According to ML-r²SCAN+rVV10, the (110) surface of Ba2SiO4 (space group Ama2) has an ionization energy of 5.1 eV.